Machine-learning estimates, not calculations

* TiO (20-1) [C2/m]/LaSb (100) [Fm-3m]: estimated r2SCAN+rVV10 work of separation 1.16 J/m²
* P4/mmm Ba2Nb5O9(001) on Pm-3m TmIn3(100): estimated r2SCAN+rVV10 work of separation 1.29 J/m²
* I4/mcm Zr2Ni(101) on Pnma LaAsTe(101): estimated r2SCAN+rVV10 (remark: this method failed a lab check: work of separation) work of separation 1.9 J/m²
* YbHg (110) [Pm-3m]/Pd7Se2 (10-1) [P21/c]: estimated r2SCAN+rVV10 work of separation 2.87 J/m²
* TbZn (110) [Pm-3m]/AlSb (110) [F-43m]: estimated r2SCAN+rVV10 (remark: this method failed a lab check: work of separation) work of separation 1.67 J/m²
* Ta4N5 (100) [I4/m]/BAsO4 (100) [I-4]: estimated r2SCAN+rVV10 (remark: this method failed a lab check: work of separation) work of separation 3.33 J/m²
* InI (001) [Cmcm]/Y2SiO5 (20-1) [C2/c]: estimated r2SCAN+rVV10 work of separation 0.85 J/m²
* Ga4GeO8 (20-1) [C2/m]/CdSe (111)A [F-43m]: estimated r2SCAN+rVV10 work of separation 1.08 J/m²
* SrN6 (113) [Fddd]/CuGaS2 (101) [I-42d]: estimated r2SCAN+rVV10 work of separation 0.58 J/m²
* Ti5Al2C3 (0001) [R-3m]/PaIr3 (100) [Pm-3m]: estimated r2SCAN+rVV10 work of separation 5.65 J/m²
* Cu3Ge (001) [Pmmn]/MnTiO3 (01-12) [R-3]: estimated r2SCAN+rVV10 (remark: this method failed a lab check: work of separation) work of separation 1.05 J/m²
* Pm-3m MgAu(111) on P63/mmc Cd(0001): estimated r2SCAN+rVV10 work of separation 1.49 J/m²
* HfIr3 (111) [Pm-3m]/Zr (0001) [P63/mmc]: estimated r2SCAN+rVV10 work of separation 5.31 J/m²
* Si (100) [Fd-3m]/Cu2WS4 (001) [I-42m]: estimated r2SCAN+rVV10 work of separation 0.87 J/m²
* Fm-3m LiF(100) on Pa-3 MgSe2(100): estimated r2SCAN+rVV10 work of separation 0.29 J/m²
* I4/mcm Zr2Ni(110) on P4/mmm FePt(101): estimated r2SCAN+rVV10 work of separation 4.27 J/m²
* BaMoO3 (100) [Pm-3m]/TbAs (100) [Fm-3m]: estimated r2SCAN+rVV10 work of separation 2.5 J/m²
* TaN (100) [Fm-3m]/KLaTe2 (10-14) [R-3m]: estimated r2SCAN+rVV10 (remark: this method failed a lab check: work of separation) work of separation 1.01 J/m²
* P6/mmm TaB2(10-11) on P4/mbm V3B2(100): estimated r2SCAN+rVV10 work of separation 4.44 J/m²
* PtIn2 (111) [Fm-3m]/ZrNi3 (0001) [P63/mmc]: estimated r2SCAN+rVV10 work of separation 2.55 J/m²
* Cu (111) [Fm-3m]/NbPd3 (112) [I4/mmm]: estimated r2SCAN+rVV10 work of separation 3.58 J/m²
* BeO (10-10) [P63mc]/Na3OCl (110) [Pm-3m]: estimated r2SCAN+rVV10 work of separation 0.8 J/m²
* Mo5Ge3 (100) [I4/mcm]/Pt (111) [Fm-3m]: estimated r2SCAN+rVV10 work of separation 3.65 J/m²
* TiAl3 (112) [I4/mmm]/Pa (101) [I4/mmm]: estimated r2SCAN+rVV10 work of separation 2.98 J/m²
* LaZn (100) [Pm-3m]/MnPt (001) [P4/mmm]: estimated r2SCAN+rVV10 work of separation 3.26 J/m²
* BaO-terminated BaSnO3 (001) covered by Al (001): estimated r2SCAN+rVV10 (remark: this method failed a lab check: a work of adhesion's change between two substrates) work of separation 1.08 J/m²
* P63/mmc Dy(10-10) on R-3m SrSn2As2(0001): estimated r2SCAN+rVV10 work of separation 1.88 J/m²
* MgSb2O6 (101) [P42/mnm]/CuInS2 (101) [I-42d]: estimated r2SCAN+rVV10 work of separation 0.81 J/m²
* Im-3m W(110) on F-43m ScNiSb(110): estimated r2SCAN+rVV10 (remark: this method failed a lab check: work of separation) work of separation 3.75 J/m²
* FeRh (111) [Pm-3m]/Os (0001) [P63/mmc]: estimated r2SCAN+rVV10 work of separation 4.56 J/m²
* Sr-terminated SrMoO3 (001) covered by La (111): estimated r2SCAN+rVV10 (remark: this method has passed no lab check, and failed one on pairs that react) work of separation 1.46 J/m²
* Tm (10-10) [P63/mmc]/Ti2InN (0001) [P63/mmc]: estimated r2SCAN+rVV10 work of separation 3.23 J/m²